beta-Ca$_{3}$Al$_{2}$N$_{4}$, lithium substituting for calcium ($\mathrm{Li_{Ca}}$), in the growth limit that most favours this defect by ML-r²SCAN with HSE06 band edges (remark: further charges may be stable) => formation energy with Fermi level in mid gap 0.39 eV
Hf$_{3}$Ni$_{8}$Sn$_{21}$O$_{8}$ [Imm2, no. 44] by ML-DFT-PBEsol => bulk modulus 88 GPa
Na$_{2}$MgZnN$_{2}$ [R3m, no. 160] by ML-DFT-HSE06 => estimated band gap 1.48 eV
Cd0.1875Mg0.8125S0.6875Se0.3125/Al0.3125Ga0.6875P0.6875Sb0.3125 on AlAs(001) by ML-HSE06 with spin–orbit coupling (remark: this method failed a lab check) => hole barrier from the first layer into the second -2.01 eV
film of Ti$_{3}$AlC (110) (Pm-3m) on SrCaSi (001) (Pnma), coincidence cell 2 by ML-r²SCAN+rVV10 with HSE06 band edges (remark: this method failed a lab check) => electron barrier 0.36 eV
Ti2AgIn3 [P4/mmm] by ML-DFT-r2SCAN => estimated band gap 0.00 eV
W$_{2}$CoB$_{2}$ [Immm, no. 71], (013) face by ML-DFT-r2SCAN => work function 4.84 eV
Sc$_{4}$Au$_{3}$Sn [R-3m, no. 166], (11-23) face by ML-DFT-r2SCAN => work function 3.58 eV
Ac$_{8}$La$_{8}$ZrPb$_{2}$O$_{27}$ [P1, no. 1] by ML-DFT-r2SCAN => static dielectric constant 25.5
Cr$_{2}$Mn$_{2}$Ir$_{3}$Pd [P-4m2, no. 115], (112) face by ML-DFT-r2SCAN => work function 4.79 eV
amorphous (ZrO$_{2}$)$_{0.77}$(TeO$_{2}$)$_{0.14}$(PbO)$_{0.05}$(MgO)$_{0.04}$ by ML-r²SCAN with HSE06's shift (remark: a learned potential made the glass; this method failed a lab check) => estimated Tauc gap 4.25 eV
As (01-12)/monolayer ZrS$_{3}$ contact by ML-r²SCAN+rVV10 => unrelaxed work of separation 0.35 J/m²
amorphous Si$_{0.45}$Al$_{0.34}$Hf$_{0.17}$B$_{0.04}$O$_{0.849}$N$_{0.641}$ by ML-r²SCAN with HSE06's shift (remark: a learned potential made the glass; this method failed a lab check) => estimated Tauc gap 4.33 eV
PuNbN$_{3}$ [R3c, no. 161] by ML-DFT-r2SCAN => static dielectric constant 71
junction between In$_{x}$Al$_{1-x}$P (x = 0.625) and Hg$_{x}$Zn$_{1-x}$S (x = 0.375), (110) orientation, at the in-plane lattice constant of Ge by ML-HSE06 with spin–orbit coupling (remark: this method failed a lab check) => electron barrier from the first layer into the second -0.80 eV
BaNiAs [P-6m2], (0001) surface by ML-DFT-r2SCAN => work function 1.53 eV